# Approximate values from a learned model for possibly hypothetical materials (not simulated directly)

[ML-r²SCAN+rVV10 with HSE06 band edges] P-6m2 InSe (0001)/I-42d CuInS2 (110): valence offset (film less substrate) = 0.0 eV
[ML-r²SCAN+rVV10 with HSE06 band edges] P21/m Bi2In4S9(101) on P63/mmc MoSe2(0001): valence offset (film less substrate) = -0.4 eV